1. In3SnBO8 [P2, #3], indium self-interstitial: ML-r2SCAN with HSE06 band edges (remark: further charges may be stable) donor level (+/0) above E_v 3.20 eV
2. CaMg3(CO3)4 [R32], Cl on O's site: ML-r2SCAN with HSE06 band edges (remark: further charges may be stable) donor level (+/0) above E_v 4.35 eV
3. Zn2Ge2As3P [C2, #5], antimony substitutional on germanium: ML-DD-RSH-CAM (remark: further charges may be stable) donor level (+/0) above E_v 1.31 eV
4. CuGa2AlSe2 [I-4m2, #119], gallium antisite on the copper site: ML-r2SCAN with HSE06 band edges (remark: further charges may be stable) donor level (+/0) above E_v 0.93 eV
5. tetraboron carbide (B4C) [R-3m, #166], hydrogen interstitial: ML-r2SCAN with HSE06 band edges (remark: further charges may be stable) donor level (+/0) above E_v 2.31 eV
6. zinc pyroarsenate (Zn2As2O7) [C2/c, #15], molybdenum substitutional on arsenic: ML-r2SCAN with HSE06 band edges (remark: further charges may be stable) donor level (+/0) above E_v 3.26 eV
7. La3AgSnSe7 [P63, #173], tin monovacancy: ML-HSE (remark: further charges may be stable) donor level (+/0) above E_v 0.95 eV
8. BaCuScTe2Se [Cmcm, #63], fluorine substitutional on tellurium: ML-HSE (remark: further charges may be stable) donor level (+/0) above E_v 1.02 eV
9. scandium carbodiimide (Sc2(CN2)3) [R-3c, #167], zinc substitutional on scandium: ML-r2SCAN with HSE06 band edges (remark: further charges may be stable) donor level (+/0) above E_v 0.66 eV
10. elemental silicon (Si) [Fd-3m, #227], rhodium interstitial: ML-HSE (remark: further charges may be stable) donor level (+/0) above E_v 0.42 eV
11. Ba4Nb2TeO12 [R3m, #160], nitrogen substitutional on oxygen: ML-r2SCAN with HSE06 band edges (remark: further charges may be stable) donor level (+/0) above E_v 1.28 eV
12. Ba2Al2O5 [C2/c, #15], oxygen monovacancy: ML-HSE (remark: further charges may be stable) donor level (+/0) above E_v 3.49 eV
13. Ba2BiInSe5 [Cmc21, #36], zirconium substitutional on indium: ML-DD-RSH-CAM (remark: further charges may be stable) donor level (+/0) above E_v 1.83 eV
14. La2MgPtSe6 [P21/c, #14], platinum antisite on the magnesium site: ML-HSE (remark: further charges may be stable) donor level (+/0) above E_v 0.60 eV
15. MgCd3S4 [Pnma], interstitial Cd: ML-HSE (remark: further charges may be stable) donor level (+/0) above E_v 2.40 eV
16. Ca2MgAs2 [Cmc21, #36], arsenic monovacancy: ML-DD-RSH-CAM (remark: further charges may be stable) donor level (+/0) above E_v 1.93 eV
17. Ca2ZnN2 [I4/mmm, #139], strontium substitutional on calcium: ML-r2SCAN with HSE06 band edges (remark: further charges may be stable) donor level (+/0) above E_v 0.01 eV
18. AgAc3O2(AsO4)2 [P1, #1], hydrogen interstitial: ML-r2SCAN with HSE06 band edges (remark: further charges may be stable) donor level (+/0) above E_v 2.77 eV
19. ScHfTa2Nb2O3N7 [Cm, #8], scandium self-interstitial: ML-HSE (remark: further charges may be stable) donor level (+/0) above E_v 2.57 eV
20. double perovskite barium indium niobate, lanthanum substitutional on barium: ML-r2SCAN with HSE06 band edges (remark: further charges may be stable) donor level (+/0) above E_v 4.33 eV
21. ZnRh2Se4 [Fd-3m, #227], manganese substitutional on zinc: ML-HSE (remark: further charges may be stable) donor level (+/0) above E_v 0.01 eV
22. BaYCuTe3 [Cmcm, #63], iron substitutional on copper: ML-r2SCAN+rVV10 with HSE06 band edges (remark: further charges may be stable) donor level (+/0) above E_v 0.66 eV
23. Sr2InRuO6 [Cm], interstitial H: ML-HSE (remark: further charges may be stable) donor level (+/0) above E_v 1.96 eV
24. PO2 [Cm, #8], phosphorus antisite on the oxygen site: ML-HSE (remark: further charges may be stable) donor level (+/0) above E_v 2.22 eV